Estimates, from a fitted model

# ML-estimated dielectric constant; ML-estimated Young's modulus [GPa]; ML-estimated volume per atom [Å³]
CaHf4O24P6 8.8 120 14.22
Ca0.28Sr0.72MnO3 40.0 219 11.21
CeGaOSe2 16.7 73 21.3
europium zirconium niobium oxide EuZrNbO6 27.7 191 12.61
Br3K5O13Sc2 9.1 54 16.23
AsN 12.9 107 15.14
dysprosium titanium niobium oxide DyTiNbO6 27.0 183 12.03
Zn4As1.9Nd0.1O9 8.8 88 12.90
BaCaGdNbO6 37.5 175 14.25
Ba2CuGe2S7 9.3 49.0 25.6
gadolinium aluminum sulfide GdAlS3 17.7 89 20.4
ErFeCl3 7.9 36.7 23.3
Ba2FeNb0.95P0.05O6 41.6 215 13.35
PbCrP2O7 12.8 84 12.75
ErScO3 23.4 230 12.17
Sr4SbAsO 23.5 75 28.8